Estimated by a model fitted to DFT

Formula; Theory; Remark; Work of separation [J/m2]
orthorhombic BaH₂(100)/trigonal CaZn₂As₂(10-11); estimated r²SCAN+rVV10; -; 1.05
tetragonal Ti₂N(111)/γ′-Cu₃Al(100); estimated r²SCAN+rVV10; -; 3.3
Y(0001)/PbWO₄(101); estimated r²SCAN+rVV10; this method failed a lab check: a work of adhesion's change between two substrates; 2.09
hexagonal Cr₂AlC(10-10)/zircon-type NbBO₄(100); estimated r²SCAN+rVV10; this method failed a lab check: work of separation; 1.15